Machine-learning estimates, not calculations

compound	method	W_sep [J/m2]
Fm-3m Co2MnSn(100) on Fm-3m TaN(100)	surrogate r2SCAN+rVV10	4.09